All results below come from a machine-learned surrogate that estimates what the named method would give; none is a calculation or measurement. Some random noise has been added.

ML-HSE06 predicts the defect binding energy (pair and separate parts all uncharged, positive means bound) for Hf on the Si sublattice adjacent to Re on the Ge sublattice in SiGe, ordered as zinc blende (the real alloy is random) to be 1.69 eV.
The ML-HSE06 data give the neutral complex binding energy for a complex of substitutional Cl on the Si site and a substitutional Re atom at nearest-neighbour separation in Si as 2.2 eV.
Entry for a single Ti interstitial immediately neighbouring a substitutional Cr atom in Ge (Fd-3m): ML-HSE06 pair dissociation energy (energy needed to split the neutral pair into isolated neutral defects) = 2.67 eV.
The ML-HSE06 functional places the pair binding energy (neutral charge states, negative if unbound) for a defect pair in Si with Zn at a site normally held by Si next to an extra vanadium atom between lattice sites at about 2.5 eV.
Density functional theory with ML-HSE06 puts the defect-defect binding energy for Br at a site normally held by Ge in the first coordination shell of an extra H atom between lattice sites in SiGe (F-43m) (remark: all defects neutral) at about 2.19 eV.
In the ML-HSE06 description of the La-on-Ge substitution and C at an interstitial site in adjacent positions in the germanium lattice, the association energy (energy released on pairing, with all species neutral) is 2.3 eV.
As for an interstitial Ru atom trapped by a cluster of three B substituted next to a vacancy in silicon, the interstitial binding energy (relative to the existing neutral cluster and a distant neutral interstitial, positive if bound) with ML-HSE06 comes out at 3.8 eV.
For the complex formed when interstitial Ti joins a cluster of two As substituted next to a vacancy in Ge (Fd-3m), the ML-HSE06 trapping energy (energy released when the neutral cluster binds one more neutral interstitial) is about 2.8 eV.
For interstitial B directly beside Ba on the Si sublattice in Si (Fd-3m) (remark: all defects neutral), the defect-defect binding energy expected from ML-HSE06 is about 3.1 eV.
Within the ML-HSE06 approximation, the pair binding energy (energy of the isolated neutral defects minus that of the neutral pair) for a complex of a single Ti interstitial and an interstitial Ti atom at nearest-neighbour separation in Ge (Fd-3m) takes the value 1.53 eV.
The ML-HSE06 functional places the neutral-pair binding energy for the Pd-on-Ge substitution and Hf substituting for Si side by side in SiGe at 1.3 eV.
